Machine-learning estimates, not calculations

At the ML-r2SCAN level, the +4 state of Zr_int in GaN [P63mc] (wurtzite) shows a migration barrier of 1.68 eV.
According to ML-predicted HSE06, interstitial iron diffusion in ZnO [P63mc] (wurtzite, charge +1) has a long-range migration barrier of 0.47 eV.
At the surrogate r2SCAN level, mobile interstitial Mn in charge state +2 in zinc-blende GaP shows a migration barrier of 0.9 eV.
According to surrogate r2SCAN, Zr-site Cr with an adjacent Zr vacancy in ZrN [Fm-3m] (rock-salt) has a kinetic barrier to long-range diffusion of 3.73 eV.
At the ML-predicted HSE06 level, C atom at an interstitial site in the +2 charge state in Y3Al5O12 [Ia-3d] (garnet) shows a long-range migration barrier of 1.38 eV.
At the estimated DFT-HSE06 level, vanadium migration by the interstitial mechanism in ZnS [F-43m] (zinc-blende, charge 0) shows a migration barrier of 1.08 eV.
At the surrogate r2SCAN level, Nb(i) in charge state 0 in ZnSe (zinc-blende) shows a migration barrier of 1.08 eV.
At the ML-r2SCAN level, interstitially diffusing F carrying total charge -1 in Sc2O3 (bixbyite) shows an activation energy for migration of 1.52 eV.
At the ML-r2SCAN level, W interstitial, q = +2 in zinc-blende InP shows a migration energy of 1.3 eV.
According to ML-predicted r2SCAN, migration of interstitial N in HfZrO4 [Pc] (ordered ferroelectric, charge +1) has a kinetic barrier to long-range diffusion of 1.26 eV.
At the ML-predicted r2SCAN level, diffusing Pd interstitials [+3] in hafnon, HfSiO4 shows a long-range migration barrier of 0.93 eV.
At the ML-HSE06 level, the 0 state of Cr atom at an interstitial site in BeO [P63mc] (wurtzite) shows a migration barrier of 1.13 eV.
According to surrogate HSE06, Zn-site Nb with an adjacent Zn vacancy [-1] in zinc-blende ZnTe has an activation energy for migration of 1.61 eV.
According to surrogate r2SCAN, vacancy-mediated Li_Al (V_Al partner) with charge -5 in wurtzite AlN has a migration barrier of 2.09 eV.
According to surrogate r2SCAN, Ga on interstitial sites in charge state +1 in SiO2 [P3221] (α-quartz) has a migration barrier of 0.39 eV.
According to estimated r2SCAN, diffusing Ge interstitials, q = +2 in anatase TiO2 has a migration barrier of 1.1 eV.
According to estimated HSE06, B-site Ta with an adjacent B vacancy carrying total charge -1 in zinc-blende BAs has an energy barrier for diffusion (excluding formation) of 3.91 eV.
According to surrogate r2SCAN, vacancy-assisted O on As sites (with V_As) carrying total charge -2 in zinc-blende AlAs has a migration barrier of 2.66 eV.
At the estimated HSE06 level, N_Si + V_Si complex in charge state +2 in 3C-SiC shows an activation energy for migration of 7.5 eV.
According to ML-HSE06, interstitial Sb, q = +5 in LaAlO3 (rhombohedral) has a migration barrier of 2.94 eV.
According to estimated r2SCAN, beryllium migration by the interstitial mechanism in BN [F-43m] (zinc-blende, charge +2) has a diffusion barrier of 1.46 eV.
At the ML-predicted r2SCAN level, the +3 state of interstitial Ga atoms in germanium shows a migration enthalpy of 0.67 eV.
At the ML-r2SCAN level, As substituting Co and migrating via a Co vacancy in CoSi2 (fluorite-type) shows a kinetic barrier to long-range diffusion of 2.88 eV.
At the ML-predicted r2SCAN level, the +2 state of I_Si bound to a nearest-neighbour Si vacancy in Si (diamond-cubic) shows a migration enthalpy of 2.06 eV.
At the ML-predicted r2SCAN level, mobile interstitial C carrying total charge +4 in In2O3 [Ia-3] (bixbyite) shows a rate-limiting migration barrier of 1.66 eV.
At the ML-r2SCAN level, interstitially diffusing Zr in the +2 charge state in C (diamond-cubic) shows a migration barrier of 2.58 eV.
At the ML-HSE06 level, S migration by the interstitial mechanism in SiGe [F-43m] (ordered zinc-blende, charge +1) shows an activation energy for migration of 1.42 eV.
At the estimated r2SCAN level, N on interstitial sites in the +1 charge state in ZrO2 [P21/c] (monoclinic) shows a rate-limiting migration barrier of 2.45 eV.
According to ML-r2SCAN, Be_int in charge state +2 in zircon, ZrSiO4 has a hopping barrier for long-range diffusion of 0.35 eV.
According to surrogate r2SCAN, the -2 state of C substituting O and migrating via a O vacancy in GeO2 [P42/mnm] (rutile) has a rate-limiting migration barrier of 3.52 eV.
At the ML-predicted r2SCAN level, Cu migration by the vacancy mechanism in Au [Fm-3m] (fcc, on Au's site, paired with a vacancy of Au) shows a migration energy of 0.6 eV.
At the estimated r2SCAN level, Fe_i in the +2 charge state in litharge-type SnO shows a hopping barrier for long-range diffusion of 0.67 eV.